At the ML-r²SCAN+rVV10 level, Ca4SnO5 (I4) shows a hole mass of 0.80 mₑ.